Zr4SC2 in R-3m by ML-r2SCAN => minimum plasma frequency 1.50 eV
Pd(PoO3)2 in P21/c by ML-r2SCAN => largest ωLO among the polar modes 680 cm⁻¹
Nb4GaC2 in P63/mmc by ML-r2SCAN => mean sound velocity vm 4.35 km s⁻¹
HfDyRu in Cmcm by ML-r2SCAN (remark: 4f moments left out) => volume dependence of the magnetic moment, ∂ln m/∂ln V 1.14
CuSeO4 in Pnma by ML-r2SCAN => energy separation to the next conduction band of the same spin 0.00 eV
PdClBe2 in Fm-3m by ML-r2SCAN => DOS at the Fermi level 0.304 per eV per atom
Co3Nb(PO4)4 in Pm by ML-r2SCAN+U => stiffness coefficient c13 34 GPa
MgPtB2O6 in C2/c by ML-r2SCAN => Young's modulus (Y) 264 GPa